## orthorhombic Ba$_{3}$P$_{3}$HPbC$_{2}$O$_{8}$ (space group Pmm2)
ML-r2SCAN results
predicted bandgap energy: 3.04 eV

## triclinic K$_{2}$Ca$_{2}$TiSe$_{2}$O$_{9}$ (space group P$\bar{1}$)
ML-r2SCAN+rVV10 results
predicted bandgap energy: 3.61 eV

## LuS2 (space group P-1)
ML-r2SCAN results
predicted bandgap energy: 1.83 eV

## CrFeCoS2O2 (space group C2/m)
ML-r2SCAN results
predicted bandgap energy: 0.11 eV